# Predictions of a model fitted to DFT (not first-principles results)

Calculations on the amorphous SiO2/HfO2 interface modified by a layer of terbium oxide with ML-r2SCAN (remark: a learned potential made the glass; this method failed a lab check; the HfO2 is largely crystalline) yield a threshold shift of -0.410 V.

With ML-r2SCAN with HSE06 band edges, we obtain for Ir/AlN(0001) (remark: this method failed a lab check) an electron barrier of 3.54 eV.